ML-r²SCAN gives a (20-21) slab of strontium telluride in P63/mmc an E_vac − E_VBM of 4.5 eV.